Q: What does ML-r2SCAN+rVV10 with HSE06 band edges give for Pnma IrSi(010) on P-3m1 Sm2O2S(0001) (remark: this method failed a lab check; 4f levels left out)?
A: The electron barrier is 1.22 eV.

Task: estimate the ML-r2SCAN+rVV10 with HSE06 band edges result for a P2₁/c MoO₂(101̄) contact to I4̄2m Cu₂ZnSiTe₄(001) (remark: this method failed a lab check).
Answer: electron barrier 0.78 eV

Task: estimate the ML-r2SCAN+rVV10 with HSE06 band edges result for a P3̄1m Ta₂N(101̄0) contact to R32 Ga₇Te₁₀(011̄2) (remark: this method failed a lab check).
Answer: electron barrier 0.80 eV

Q: What does ML-r2SCAN+rVV10 with HSE06 band edges give for P-6m2 MoP(10-10) on P21/c ZrO2(110) (remark: this method failed a lab check)?
A: The electron barrier is 1.84 eV.

Q: What does ML-r2SCAN+rVV10 with HSE06 band edges give for a Fm3̄m Al(111) contact to Pnma ScAlO₃(100) (remark: this method failed a lab check)?
A: The electron barrier is 1.95 eV.

Task: estimate the ML-r2SCAN+rVV10 with HSE06 band edges result for a P3̄m1 HfTe₂(0001) contact to P2₁/m V₂O₅(001) (remark: this method failed a lab check).
Answer: electron barrier 0.35 eV

Task: estimate the ML-r2SCAN+rVV10 with HSE06 band edges result for an I4₁md NbP(001) contact to Pnma CuSbS₂(001) (remark: this method failed a lab check).
Answer: electron barrier 0.77 eV

Q: What does ML-r2SCAN+rVV10 with HSE06 band edges give for a Pm3̄m FeNi₃(100) contact to I4/mmm Ba₂PbO₄(001) (remark: this method failed a lab check)?
A: The electron barrier is -0.20 eV.